According to ML-HSE06 + spin-orbit coupling, AlP0.9375Sb0.0625/Ge on ZnSe(001) (remark: this method failed a lab check) has a hole barrier from the first layer into the second of -1.32 eV. According to ML-r2SCAN and r2SCAN+rVV10, S3Tl2 [Cmc2_1, no. 36] has a static dielectric constant of 27.5. According to ML-r2SCAN+rVV10, an Al(111) coating on GeO2(100) (rutile structure) (remark: this method failed a lab check) has a work of separation of 1.65 J/m². According to ML-DFT-r2SCAN, Ag2GaLa2Mn15Sc6 [C2/m, no. 12] has a bulk modulus of 62 GPa. At the ML-r2SCAN with HSE06 band edges level, a C substitutional on P (CP) in CaGeP2 [C2/c, no. 15] (remark: further charges may be stable) shows a transition level above valence band (+1/0) of 0.09 eV. According to ML-DFT-r2SCAN, AsP3I20 [Fdd2] has a bulk modulus of 8.0 GPa. According to ML-r2SCAN with HSE06 band edges, Li on Mg's site in Mg2NF [I41/amd] (remark: further charges may be stable) has a transition level above valence band (0/-1) of 1.15 eV. According to ML-r2SCAN+rVV10, the BeMgSe2 (101) surface [I-42d, no. 122] (from the bulk band edges) has an ionization energy of 6.35 eV. According to ML-r2SCAN+rVV10, amorphous Sn0.4In0.32Zn0.16Ga0.12O1.62 (remark: a learned potential made the glass) has a density of 6.46 g/cm³. At the ML-DFT-r2SCAN level, a neutral S vacancy (VS) in Ca8S5Sb2 [P2_1/c, no. 14] (S-rich limit) shows a formation energy of 5.24 eV. According to ML-r2SCAN, quasi-harmonic to first order, K4Li2Sn4GeTe10 [C2/m] has a mean linear thermal expansion at 300 K by r2SCAN of 25.6 10⁻⁶/K. According to ML-r2SCAN+rVV10 with HSE06 band edges, an α-Al(110)/monoclinic SrGa4O7(110) Schottky contact (remark: this method failed a lab check) has an electron barrier of 0.21 eV. According to ML-r2SCAN+U, Nd2Mn3AlSiO11 [P21/c] has a formation energy of -2.95 eV per atom. According to ML-DFT-HSE06, amorphous Y0.39Si0.34Al0.27O1.67 (remark: a learned potential made the glass) has an estimated gap with tail states of 5.59 eV. According to ML-DFT-r2SCAN, the (101) surface of Hf3Ir2 [I4/mmm] has a work function of 3.61 eV. According to ML-r2SCAN+rVV10 with HSE06 band edges, a trigonal Ge2Sb2Te5(0001)/cubic BeS(111)B heterostructure has a valence offset (film less substrate) of 0.91 eV.